These calculated values have been blurred a little, so none is exact.

Question: For N on P's site next to a vacancy of P in zinc-blende GaP (F-43m) (remark: N_P–v_P can rearrange into a lower defect), what is the (3+/+) transition level above the valence band in approximate HSE06? Answer: 0.0 eV.
Approximate r2SCAN+rVV10 with HSE06 band edges | RuAl(110) on TeO2(101) (paratellurite structure) | Schottky barrier height for electrons | about 1.6 eV
In the approximate r2SCAN description of Br migration by the interstitial mechanism in BN (P63/mmc, hexagonal, charge -1), the Em in the (0 0 1) plane is 0.2 eV.
Using approximate r2SCAN, we find that the energy change on moving the impurity from the main interface site to the As site in the bulk of GaAs for Bi_As at the In₀.₂₅Ga₀.₇₅As/GaAs(001) interface (1.56×10¹⁴ atoms/cm²) is -0.02 eV.
Approximate HSE06 (Ansatz, on a learned potential's structure, coarse mesh) E_seg per defect for the B-decorated Σ9(114) GB of W (interstitial position 1): -4.01 eV.
Applied to interstitial O at the Si₀.₇₅Ge₀.₂₅/Si(001) interface (1.69×10¹⁴ atoms/cm²) (remark: the alloy is an ordered stand-in; a nearly equal site gives another shift), approximate HSE06 gives the solute segregation energy ΔE_seg referenced to a bulk-like site in Si as 0.0 eV.
With approximate r2SCAN+rVV10 with HSE06 band edges, the band offset CBM(top layer) − CBM(bottom layer) for ZrSeS on PtTe2 (remark: unreliable, as it has next to no gap) is -0.30 eV.
[approximate HSE06] The band offset CBM(GaP) − CBM(Si) for the GaP/Si(001) heterointerface is about 0.26 eV.
The entry for the Be-vacancy pair (Be_In–V_In) in zinc-blende InP (F4̄3m, #216) (remark: Be_In–v_In(0) can rearrange into a lower defect; the host may rearrange around Be_In–v_In(0); Be_In–v_In can rearrange into a lower defect) records the approximate HSE06 (0/3-) transition level below the conduction band as about 0.0 eV.
With exchange and correlation described by approximate PBE0, the (0/-) acceptor level above the valence band for the Ga-S pair (Ga_Si–S_O) in α-quartz SiO₂ (P3₂21, #154) is 3.40 eV.
Within the approximate r2SCAN approximation, the E_mig for 3D diffusion for H interstitial migration in cubic GaSb (F4̄3m, #216, zinc-blende, 1+ charge state) takes the value 1.2 eV.
For interstitial O next to interstitial O in InGaZnO4 (P2/m, an ordered alloy), the (0/2-) transition level above the valence band at the approximate PBE0 level of theory is 3.28 eV.
For reference, the approximate r2SCAN Em in the (1 0 0) plane for Pd interstitial migration in monoclinic HfO₂ (P2₁/c, #14, monoclinic, 2+ charge state) is about 3.1 eV.
Going by approximate HSE06, the (2+/+) double donor level below the conduction band for the Si-vacancy pair (Si_Ga–V_N) in wurtzite GaN (P6₃mc, #186) should be 0.4 eV.
Going by approximate r2SCAN (VASP, unrelaxed, k points: 4, spin orbit: False), the change in n-type Schottky barrier height for the indium impurity occupying silicon site 1 in plane 3, surrounded by 4 Si, at an amorphous Ti₀.₅₀Si₀.₅₀ contact on silicon (sample 11) should be about 0.25 eV.
